Q: What does ML-r2SCAN+U give for FePdPtTiO6 in Cccm?
A: The E_form is -1.62 eV atom⁻¹.

Q: What does ML-r2SCAN give for Li5Ce5Mg41ZnFe4 in P4/mmm?
A: The E_form is -0.01 eV atom⁻¹.

Q: What does ML-r2SCAN give for Fr2Pd(SeO4)2 in P-1?
A: The E_form is -1.11 eV atom⁻¹.

Task: estimate the ML-r2SCAN+rVV10 result for Ni5SnAs2 in Immm.
Answer: E_form -0.20 eV atom⁻¹

Task: estimate the ML-r2SCAN result for Sr11Pt4In9 in Cmmm.
Answer: E_form -0.66 eV atom⁻¹

Task: estimate the ML-r2SCAN+rVV10 result for La4Ce2H6Br9Cl3 in P3m1.
Answer: E_form -1.90 eV atom⁻¹

Task: estimate the ML-r2SCAN result for CaFe4In4 in I4/m.
Answer: E_form 0.03 eV atom⁻¹

Q: What does ML-r2SCAN give for V2Fe6Co in I4/mmm?
A: The E_form is -0.10 eV atom⁻¹.